Crystal; Symmetry; Functional; Estimated band gap [eV]
Nb8RhSe8Zr7; P4/nmm, tetragonal; ML-r2SCAN meta-GGA; 0.00
Ge2Ir6O21Si; C2/c, monoclinic; ML-r2SCAN meta-GGA; 0.00
Li2Pd(OH)6; P-3; ML-r2SCAN+rVV10; 2.48
BaCaCo4O7; Pna21, orthorhombic; ML-r2SCAN+U; 1.04
Mg2Cr2S5; Pmm2; ML-TASK; 1.42
Ge3Ru4Sc; I4/mmm, tetragonal; ML-r2SCAN meta-GGA; 0.00
Au4IrPd5; Cmmm, orthorhombic; ML-r2SCAN meta-GGA; 0.00
Be3Ca4F12O4Se; P1, triclinic; ML-r2SCAN+rVV10; 5.64